Please note that all values here are machine-learned estimates of the indicated method's results, not actual calculations or measurements. Some random noise has been added.

Our ML-estimated r2SCAN estimate of the relaxed work of separation (cost per unit area of detaching the film, with the impurity on the more favourable face) for Mo(110) on Co2Si-type Ni2Si(100) with S at a coverage of 0.27 ML between them (remark: not checked against measurements) is about 1.4 J/m².
In the case of the TiN(001)/TaN(001) (rock salt structure) stack with an amount of P equivalent to 0.11 ML between the layers (remark: this method has passed no lab check, and failed one on pairs that react), the interfacial work of separation (both surfaces relaxed, impurity retained by the one that binds it more strongly) from ML-estimated r2SCAN+rVV10 is about 1.27 J/m2.
ML-estimated r2SCAN | HfSiO4(101) (zircon structure) coated with Nb(110), with Mn at 9.7 atoms per nm² at the boundary (remark: not checked against measurements) | impurity-modified work of separation | 2.0 J/m2
The entry for Au(001) in contact with HfO2(111) (baddeleyite structure) across an interface containing a sheet density of 4.1e14 S atoms per cm² (remark: this method failed a lab check: a work of adhesion's change between two substrates) records the ML-estimated r2SCAN+rVV10 relaxed interfacial work of separation as 0.70 J/m².
At the ML-estimated r2SCAN level, the work of separation after relaxation for rock salt-type MgO(001) covered first with 6.3 Mn atoms per square nanometre and then with Au(001) (remark: not checked against measurements) is about 1.1 J/m2.
For reference, the ML-estimated r2SCAN work of adhesion (energy per area to part the interface into relaxed surfaces, leaving the impurity where the energy is lower) for a layer of Bi(0001) on a substrate of orthorhombic perovskite-type LaScO3(010) with Zr at a coverage of 1.86 ML sandwiched between them (remark: not checked against measurements) is 2.1 J/m².
If ML-estimated r2SCAN is used for Pt(111)/CaF2(111) (fluorite structure) with 0.38 ML of B between film and substrate (remark: not checked against measurements), the resulting relaxed separation work is about 0.74 J/m².
For reference, the ML-estimated r2SCAN+rVV10 interfacial work of separation for a film of Cu(001) on CaF2(111) (fluorite structure) with 13.1 atoms/nm² of Mg at the interface (remark: this method failed a lab check: a work of adhesion's change between two substrates) is 0.55 J/m2.
According to ML-estimated r2SCAN+rVV10, the work of separation (relaxed, with the impurity staying on whichever surface gives the lower energy) for the Ag(111)/β-YF3-type YF3(111) interface with 12.6 atoms/nm² of Cl (remark: this method failed a lab check: a work of adhesion's change between two substrates) equals 0.7 J/m².
